# Estimates from a network trained on simulations for known or invented materials

Task: estimate the ML-r2SCAN result for Cr4Ta4SiC3 (space group P4/mmm, #123).
Answer: shear modulus 152 GPa

Q: What does ML-r2SCAN+rVV10 with HSE06 band edges give for monolayer h-BN on Ti2CCl2 (remark: this method failed a lab check)?
A: The Schottky barrier to the conduction band is 3.68 eV.

Task: estimate the ML-HSE06 result for Au21Ir4Cu4Ga6Hf (space group I4/mmm, #139).
Answer: estimated bandgap 0.00 eV

Q: What does ML-r2SCAN give for a Nb3Ta gate on Al2O3 (remark: a learned potential made the glass)?
A: The work of separation with slabs frozen at the interface geometry is 2.92 J m⁻².

Q: What does ML-r2SCAN give for Sn3Pd12Co (space group P4/mmm, #123)?
A: The estimated bandgap is 0.00 eV.

Q: What does ML-r2SCAN+rVV10 give for amorphous Ge32As21S44Nb3 (remark: a learned potential made the glass)?
A: The elastic modulus (E) is 29.1 GPa.

Task: estimate the ML-r2SCAN result for Mo8Co2N5 (space group C2/m, #12).
Answer: formation energy per atom -0.31 eV per atom

Task: estimate the ML-DD-RSH-CAM result for the oxygen vacancy in GaOF (space group Pmmn, #59) (remark: further charges may be stable).
Answer: charge-state transition level (0/−1) referenced to the VBM 6.90 eV

Q: What does ML-r2SCAN give for amorphous iridium-niobium-silicon-boron (61 at.% Ir, 17 at.% Nb, 16 at.% Si and 6 at.% B) (remark: a learned potential made the glass)?
A: The energy of formation is -0.39 eV per atom.

Task: estimate the ML-r2SCAN+rVV10 with HSE06 band edges result for MgO (100)/Ba3Nb2O8 (01-12).
Answer: valence band offset Ev(MgO) − Ev(Ba3Nb2O8) 1.29 eV

Task: estimate the ML-r2SCAN result for SnZnLi2Se3S (space group P1, #1).
Answer: shear modulus 17.2 GPa

Task: estimate the ML-r2SCAN result for LiMgSO4F (space group P-1, #2).
Answer: mh* 10.7 m_e